Estimated by a model fitted to DFT

BN [F-43m], first-neighbour pair formed by Sc at a site normally held by B and F at a site normally held by N by estimated HSE06 (remark: shallow levels aren't counted) -> ε(+2/+1) − E_V 3.11 eV
monoclinic HfO2, La_Hf-Ni_i pair by ML-HSE06 (remark: shallow levels aren't counted) -> energy of the -1/-2 transition above the valence band top 5.49 eV
zinc-blende GaSb [F-43m], Mn_Ga substitutional defect and a single N interstitial side by side by ML-predicted HSE06 (remark: shallow levels aren't counted) -> depth of the 0/-1 level below the CBM 0.39 eV
wurtzite AlN, nearest-neighbor pair of tungsten at an aluminum site and antimony in place of one aluminum atom by surrogate HSE06 -> pair binding energy (Sb_Al(0) + W_Al(-1) → Sb_Al–W_Al(-1)) 0.99 eV
YF3 [Pnma], migration of interstitial Ta, orthorhombic, charge +3 by ML-estimated r2SCAN -> long-range migration barrier 1.96 eV
Al2O3, C_i in charge state +2, corundum by ML-estimated r2SCAN -> kinetic barrier to long-range diffusion 2.98 eV
4H-SiC, complex of Zn substituting for Si and a Si vacancy by ML-predicted HSE06 (remark: shallow levels aren't counted) -> location of ε(-3/-4) above the valence band edge 3.08 eV
wurtzite GaN, complex of substitutional I on the N sublattice and N at a Ga site by surrogate HSE06 -> neutral binding energy 3.38 eV